Surrogate-model predictions

{"formula": "Si2N2O", "sg": "Cmc21", "case": "V_N–Be_Si center", "xc": "estimated HSE06", "remark": "shallow levels aren't counted", "transition level above valence band (+2/+1) [eV]": 0.27}
{"formula": "zinc-blende GaAs", "sg": "F-43m", "case": "V_As–Al_Ga center", "xc": "ML-estimated HSE06", "remark": "shallow levels aren't counted", "transition level above valence band (+1/-1) [eV]": 0.83}
{"formula": "c-BN", "case": "Mn_i–Ta_B center", "xc": "ML-estimated HSE06", "remark": "shallow levels aren't counted", "transition level above valence band (-1/-2) [eV]": 5.77}
{"formula": "4H-SiC", "sg": "P63mc", "case": "Te_C–Sc_Si center", "xc": "ML-estimated HSE06", "remark": "shallow levels aren't counted", "transition level above valence band (+2/+1) [eV]": 0.05}
{"formula": "diamond cubic Si", "sg": "Fd-3m", "case": "Cl on Si's site next to Zn on Si's site", "xc": "surrogate HSE06", "remark": "shallow levels aren't counted", "transition level above valence band (+1/0) [eV]": 0.92}
{"formula": "B4 ZnO", "case": "Zn_i–Ta_Zn center", "xc": "ML-predicted HSE06", "remark": "shallow levels aren't counted", "transition level above valence band (+2/+1) [eV]": 2.24}
{"formula": "α-Al2O3", "sg": "R-3c", "case": "Na_Al–Li_Al center", "xc": "estimated HSE06", "remark": "shallow levels aren't counted", "transition level above valence band (-3/-4) [eV]": 3.04}
{"formula": "bixbyite In2O3", "sg": "Ia-3", "case": "Na_i–Ca_In center", "xc": "surrogate HSE06", "remark": "shallow levels aren't counted", "transition level above valence band (+1/0) [eV]": 0.32}
{"formula": "cubic Sc2O3", "case": "H_i–S_O center", "xc": "ML-HSE06", "remark": "shallow levels aren't counted", "transition level above valence band (+3/+1) [eV]": 1.66}
{"formula": "wurtzite AlN", "sg": "P63mc", "case": "Cr_i–Ti_Al center", "xc": "ML-HSE06", "remark": "shallow levels aren't counted", "transition level above valence band (+4/+3) [eV]": 0.03}
{"formula": "zircon-type HfSiO4", "case": "Zn_Hf–Fe_Si center", "xc": "ML-predicted HSE06", "remark": "shallow levels aren't counted", "transition level above valence band (-1/-2) [eV]": 1.88}
{"formula": "β-Ga2O3", "case": "C_i–Si_Ga center", "xc": "ML-predicted HSE06", "remark": "shallow levels aren't counted", "transition level above valence band (+2/+1) [eV]": 2.88}
{"formula": "zircon-type ZrSiO4", "case": "Zr_i–Cu_Zr center", "xc": "ML-predicted HSE06", "remark": "shallow levels aren't counted", "transition level above valence band (+1/0) [eV]": 3.63}
{"formula": "tungstenite (WS2)", "sg": "P63/mmc", "case": "Li_i–Co_i center", "xc": "ML-predicted HSE06", "remark": "shallow levels aren't counted", "transition level above valence band (+2/+1) [eV]": 0.87}
{"formula": "HfZrO4", "sg": "Pc", "case": "Sr_Zr–Re_Zr center, an ordered alloy", "xc": "ML-predicted HSE06", "remark": "shallow levels aren't counted", "transition level above valence band (+1/0) [eV]": 2.82}
{"formula": "monoclinic HfO2", "sg": "P21/c", "case": "Cd on Hf's site next to Mg on Hf's site", "xc": "ML-HSE06", "remark": "shallow levels aren't counted", "transition level above valence band (0/-1) [eV]": 1.01}